Estimates, from a fitted model

# ML-estimated bandgap [eV]; ML-estimated T_m [K]; ML-estimated formation energy [eV per atom]; ML-estimated bulk modulus [GPa]; ML-estimated volume per atom V₀ [Å^3]
Ca4KGeSb5O19 is 4.21 1600 -2.28 121 13.2
Zn0.5Mg0.5WO4 is 4.03 1500 -2.37 159 11.1
Li2CdGeTe4 is 1.11 880 -0.57 30.0 30
Ru0.87C0.13S2 is 1.51 1500 -0.56 141 15.8
LiCu3HfS4 is 2.62 1300 -0.98 58 18.8
Re1.92CuP0.08O8 is 2.46 880 -1.49 26.8 16.0
DyAs2.5P2.5 is 0.62 1200 -0.62 63 21
CeLi8O4.8S1.2 is 3.26 1400 -2.29 69 11.2
BiScS3 is 1.21 1400 -1.22 48.3 23
Sc2SO4 is 3.99 1600 -3.00 102 13.1
Pd(SiAs)3 is 1.14 1100 -0.26 82 19.8
Zn2KAsSe3Cl2 is 2.59 810 -0.95 21.5 27
CsK2PS4 is 3.71 980 -1.23 17.7 30
SnAl15O24 is 7.23 2000 -3.35 213 9.2
Cs3Sb0.1Bi1.9Cl9 is 3.08 930 -1.63 13.7 34
Ga3O4Cl [C2/c] is 4.68 1700 -2.13 102 13.3
WCs3S4F [Pnma] is 3.03 1000 -1.55 15.3 32
K0.92Tl0.08DyS2 is 3.49 1800 -2.09 46.9 26
KTlHgSe3 is 1.64 780 -0.56 21.4 29
MoMgS [P4/nmm] is 1.19 1800 -0.85 116 16.3
Cr1.25Fe0.75O3 is 1.84 2000 -2.13 194 10.2
P3Pd2 is 1.06 1100 -0.43 119 16.3
LiInTe1.5S0.5 is 1.99 990 -0.78 31.2 29
NdCuSeO is 2.65 1700 -2.16 87 17.5
Gd3Y5O12 is 5.46 2500 -3.88 140 15.2
Be0.96Zn0.04Te is 2.86 1800 -0.49 64 22
Nd2Zn3P4S12 is 2.53 1100 -0.98 39.1 22
La3GePO9 [P21/c] is 5.48 1900 -3.29 122 13.8
CuHfO3 [R-3] is 2.66 2000 -2.59 139 11.7
RbAgCl2 is 4.09 710 -1.44 24.3 27
BaAgAuGeS3.68O0.32 is 2.10 1100 -0.91 41.8 24
SiC0.85N0.15 is 3.04 2500 -0.44 210 10.5